Predictions of a model fitted to DFT for real and hypothetical materials

Compound  Space group  Case  Functional  Surface formation energy [J m⁻²]
Cu2(AsO4)Cl  P21/m  (102) surface  ML-r2SCAN  0.46